Estimated by a model fitted to DFT

HfO2 (space group Pca21), F on O's site next to In on Hf's site / ML-predicted HSE (remark: shallow levels aren't counted) / transition level above valence band (+1/0) 0.41 eV
IGZO (space group No. 10), magnesium-barium pair (Mg(Ga)–Ba(Ga)), an ordered alloy / ML-estimated HSE (remark: shallow levels aren't counted) / transition level above valence band (-1/-2) 1.65 eV
α-gallium nitride, hafnium-fluorine pair (Hf(Ga)–F(N)) / surrogate HSE (remark: shallow levels aren't counted) / transition level above valence band (+3/+1) 1.89 eV
4H-silicon carbide, manganese interstitial neighboring a vanadium atom occupying a carbon lattice site / ML-estimated HSE (remark: shallow levels aren't counted) / transition level above valence band (+2/+1) 1.33 eV
hexagonal lanthanum oxide, titanium-hafnium pair (Ti(La)–Hf(La)) / ML-estimated HSE (remark: shallow levels aren't counted) / transition level above valence band (+1/0) 4.31 eV
rutile tin dioxide, vanadium interstitial neighboring a silicon atom occupying an oxygen lattice site / estimated HSE (remark: shallow levels aren't counted) / transition level above valence band (+1/0) 2.72 eV
CuAu-I ordered InGaAs₂, aluminum-silver pair (Al(Ga)–Ag(Ga)), an ordered alloy / estimated HSE (remark: shallow levels aren't counted) / transition level above valence band (0/-1) 0.11 eV
cubic gallium arsenide, magnesium-cadmium pair (Mg(Ga)–Cd(Ga)) / surrogate HSE (remark: shallow levels aren't counted) / transition level above valence band (0/-1) 0.03 eV
alpha-quartz SiO2 (space group P3221), S on O's site next to interstitial N / ML-HSE (remark: shallow levels aren't counted) / transition level above valence band (+1/0) 3.4 eV
w-aluminum nitride, vacancy-tin pair (Vac(N)–Sn(Al)) / ML-predicted HSE (remark: shallow levels aren't counted) / transition level above valence band (-1/-2) 4.76 eV
diamond-cubic germanium, titanium-selenium pair (Ti(Ge)–Se(Ge)) / ML-HSE (remark: shallow levels aren't counted) / transition level above valence band (+2/+1) 0.74 eV
theta-alumina, strontium-silicon pair (Sr(Al)–Si(Al)) / ML-HSE (remark: shallow levels aren't counted) / transition level above valence band (+1/0) 0.78 eV
h-boron nitride (space group No. 194), lithium-aluminum pair (Li(B)–Al(B)) / estimated HSE (remark: shallow levels aren't counted) / transition level above valence band (+1/0) 0.72 eV
2H-molybdenum disulfide (space group No. 194), hydrogen-boron pair (Hᵢ–B(Mo)) / ML-estimated HSE (remark: shallow levels aren't counted) / transition level above valence band (0/-1) 0.15 eV
baddeleyite (zirconia), copper-carbon pair (Cu(Zr)–C(O)) / ML-HSE (remark: shallow levels aren't counted) / transition level above valence band (-1/-2) 3.91 eV
2H-tungsten diselenide (space group No. 194), rhenium-magnesium pair (Re(W)–Mg(W)) / surrogate HSE (remark: shallow levels aren't counted) / transition level above valence band (0/-1) 0.29 eV
cubic indium oxide, manganese-calcium pair (Mnᵢ–Ca(In)) / surrogate HSE (remark: shallow levels aren't counted) / transition level above valence band (+1/0) 2.43 eV
diamond (carbon), nitrogen-chlorine pair (N(C)–Cl(C)) / surrogate HSE (remark: shallow levels aren't counted) / transition level above valence band (+2/+1) 1.88 eV
zinc-blende cadmium telluride (space group No. 216), carbon-silver pair (C(Te)–Ag(Cd)) / ML-predicted HSE (remark: shallow levels aren't counted) / transition level above valence band (+1/-1) 0.27 eV
HZO (space group No. 7), vacancy-cadmium pair (Vac(Hf)–Cd(Hf)), an ordered alloy / ML-predicted HSE (remark: shallow levels aren't counted) / transition level above valence band (0/-1) 1.26 eV
zircon-type ZrSiO₄, fluorine-lanthanum pair (Fᵢ–La(Zr)) / surrogate HSE (remark: shallow levels aren't counted) / transition level above valence band (-1/-2) 1.94 eV
antiferrodistortive strontium titanate, carbon-hafnium pair (Cᵢ–Hf(Sr)) / ML-predicted HSE (remark: shallow levels aren't counted) / transition level above valence band (+3/+2) 2.63 eV
wurtzite zinc oxide, chlorine-niobium pair (Clᵢ–Nb(Zn)) / estimated HSE (remark: shallow levels aren't counted) / transition level above valence band (+4/+3) 1.07 eV
wurtzite BeO (space group P63mc), Br on O's site next to C on Be's site / ML-predicted HSE (remark: shallow levels aren't counted) / transition level above valence band (-2/-3) 7.92 eV